Estimates, from a fitted model

# ML-estimated Debye temperature θ_D [K]; ML-estimated modulus of compression [GPa]; ML-estimated atomic volume [Å³]; ML-estimated hardness [GPa]; ML-estimated room-temperature thermal conductivity [W/(m K)]
LiSb | 217 29 22.5 1.40 6.8
Ga3Ru2 | 397 180 14.05 5.7 22.9
YbIrSi3 | 313 130 16.72 7.6 15.2
EuSi2Mo2C | 382 140 16.02 8.0 11.6
LaNiP | 317 100 19.24 4.76 8.1
TaZrTi | 183 110 19.69 2.92 14.8
Pd0.14Rh0.86 | 450 250 13.90 1.03 124
NCl5 | 162 7.8 24.5 0.466 1.33
NdNbGe3 | 323 110 19.43 6.1 6.5
Li3Al2Au | 342 58 15.54 2.56 57
BaAl9Pt2 | 371 90 18.83 6.5 29.3
NaMn3Mo4O12 | 478 150 11.19 8.2 3.76
V0.95Cs0.05As | 373 100 16.39 6.2 5.4
Na2FeAgO3 | 349 74 13.85 3.01 2.45
La4Hf4WO16 | 400 160 13.64 8.9 2.04
Ga17Y2 | 289 70 18.66 3.74 22.5
HfSnPt2 | 191 180 17.68 3.84 12.5
Tb2Pd3Ni2 | 275 120 16.95 4.79 29.9
RbI0.92Cl0.08 | 112 12 48.1 0.092 1.54
Si3Ru7 | 426 260 13.11 9.5 10.8
LaRh2Mo2 | 229 150 18.20 4.03 13.8
LaNi2P1.46Ge0.54 | 395 120 16.02 5.7 13.3
Rh0.95Ru0.05 | 481 270 13.79 1.22 105
O6PbY12 | 336 100 19.62 5.9 2.36